Machine-learning estimates, not calculations

Calculations on C on Al's site next to Na on Al's site in α-Al2O3 in R-3c with ML-HSE06 (remark: shallow levels aren't counted) yield an energy of the 0/-1 transition above the valence band top of 1.48 eV.
Calculations on an yttrium atom occupying a hafnium site next to interstitial lithium in monoclinic HfO2 with ML-estimated HSE06 (remark: shallow levels aren't counted) yield a 0/-1 charge-state transition energy above the VBM of 5.58 eV.
Calculations on a complex of a Sn_Al substitution and a N vacancy in wurtzite AlN with ML-HSE06 (remark: shallow levels aren't counted) yield a thermodynamic charge transition level (-1/-2) from the valence band of 4.76 eV.
Calculations on a N atom at an interstitial site beside B in place of one C atom in 4H-SiC with ML-predicted HSE06 (remark: shallow levels aren't counted) yield a transition level above valence band (+2/+1) of 0.99 eV.
Calculations on one Be atom in an interstitial position directly beside Te occupying one Si site in c-Si with ML-HSE06 (remark: shallow levels aren't counted) yield a thermodynamic +1/0 level above the valence band of 0.97 eV.